Surrogate-model predictions

Calculations on the Y_Hf–Mn_i center in orthorhombic HfO2 (space group Pca21) with estimated HSE06 hybrid DFT (remark: shallow levels aren't counted) yield a transition level above valence band (0/-1) of 3.86 eV.
Calculations on S on O's site next to interstitial O in θ-Al2O3 (space group C2/m) with ML-estimated HSE06 hybrid DFT (remark: shallow levels aren't counted) yield a transition level above valence band (0/-2) of 3.86 eV.
With ML-estimated HSE06 hybrid DFT, we obtain for the Y_Si–F_i center in α-quartz SiO2 (remark: shallow levels aren't counted) a transition level above valence band (0/-1) of 2.38 eV.
Calculations on the Fe_Al–K_i center in wurtzite AlN (space group P63mc) with estimated HSE06 hybrid DFT (remark: shallow levels aren't counted) yield a transition level above valence band (+1/0) of 2.57 eV.
With ML-estimated HSE06 hybrid DFT, we obtain for the Sn_C–V_Si center in 4H-SiC (remark: shallow levels aren't counted) a transition level above valence band (-1/-2) of 2.42 eV.
Calculations on N on O's site next to interstitial Fe in monoclinic ZrO2 (space group P21/c) with ML-HSE06 hybrid DFT (remark: shallow levels aren't counted) yield a transition level above valence band (+1/0) of 2.95 eV.
Calculations on the C_O–Se_O center in sinoite (Si2N2O) with ML-estimated HSE06 hybrid DFT (remark: shallow levels aren't counted) yield a transition level above valence band (+1/0) of 1.52 eV.
Calculations on the As_O–Ca_Y center in cubic Y2O3 (space group Ia-3) with ML-predicted HSE06 hybrid DFT (remark: shallow levels aren't counted) yield a transition level above valence band (+1/0) of 2.43 eV.
With ML-predicted HSE06 hybrid DFT, we obtain for the In_C–P_C center in diamond (C) (remark: shallow levels aren't counted) a transition level above valence band (0/-2) of 5.27 eV.
Calculations on the N_O–Nb_Si center in tetragonal HfSiO4 (space group I41/amd) with estimated HSE06 hybrid DFT (remark: shallow levels aren't counted) yield a transition level above valence band (+1/0) of 1.79 eV.
Calculations on a complex of Zn incorporated on the B sublattice and Ag incorporated on the B sublattice in zinc-blende BN with ML-predicted HSE06 hybrid DFT (remark: shallow levels aren't counted) yield a transition level above valence band (0/-1) of 1.25 eV.
Calculations on the Ga_Sc–Cu_i center in cubic Sc2O3 with ML-HSE06 hybrid DFT (remark: shallow levels aren't counted) yield a transition level above valence band (+1/-1) of 4.74 eV.
Calculations on the C_W–Na_i center in tungstenite (WS2) (space group P63/mmc) with ML-HSE06 hybrid DFT (remark: shallow levels aren't counted) yield a transition level above valence band (0/-1) of 0.45 eV.
With ML-estimated HSE06 hybrid DFT, we obtain for the Li_Mg–Cu_i center in cubic MgO (space group Fm-3m) (remark: shallow levels aren't counted) a transition level above valence band (0/-2) of 6.34 eV.
Calculations on the Ag_Ga–Li_Ga center in β-Ga2O3 (space group C2/m) with surrogate HSE06 hybrid DFT (remark: shallow levels aren't counted) yield a transition level above valence band (-3/-4) of 3.01 eV.
Calculations on La on Zr's site next to interstitial Li in HfZrO4 (space group Pc) (an ordered alloy) with ML-HSE06 hybrid DFT (remark: shallow levels aren't counted) yield a transition level above valence band (+2/+1) of 0.46 eV.